Estimates, from a fitted model

# ML-estimated Debye temperature θ_D [K]; ML-estimated melting point [kelvins]; ML-estimated formation enthalpy [eV/atom]; ML-estimated bulk modulus K [GPa]; ML-estimated total thermal conductivity [W/(m K)]
Ba₂SeO 190 1836 -2.6 47.5 2.23
PIrIn₅ 210 955 -0.27 79 13.2
Re₂₅Sb₂₁ 250 1768 0.06 143 8.6
LaNi4Au 310 1565 -0.33 137 21.8
FePdSn 240 1157 -0.27 118 15.9
Ti₄Nb₂O 380 1855 -0.9 173 6.0
Cu₀.₀₀₃Ag₀.₀₄₇ZrTe₃ 180 1398 -0.8 40.1 6.3
Ba₀.₈₅Ir₃.₂₅Co₀.₇₅Bi₁₂ 150 935 -0.13 67 1.06
WTe1.8Se0.2 160 1433 -0.19 40.8 6.1
Eu11Ga9Pd4 190 1098 -0.70 45.9 6.1
Hf₀.₂₄Nb₀.₇₆ 210 2312 -0.08 151 20.5
CsSbS₁.₂O₀.₈ 140 812 -1.2 17.6 0.66
ZrTaHfV 180 1818 -0.05 118 15.4
ZrORh 380 2074 -2.0 213 12.0
NbVSi 520 2462 -0.65 197 20.8
NbSiNi 480 2049 -0.71 203 11.1
I4/mmm Cu(MnSe)₂ 230 1255 -0.58 48.8 1.88
Ho₃₁Pt₂₀ 170 1826 -1.1 95 6.9
Fm3̄m RhAlNi₂ 400 1693 -0.49 192 44.9
I4mm EuPdSi₃ 340 1399 -0.64 91 18.0
CsNi₂S₂ 200 1278 -0.76 34.3 3.60
Ta₀.₉₄Zr₀.₀₆ 260 3005 -0.03 195 34.6
MnTiSc₂Sb₂ 310 1631 -0.79 85 2.79
ErCu₂Bi₂S₂O₄ 250 1268 -1.5 68 1.33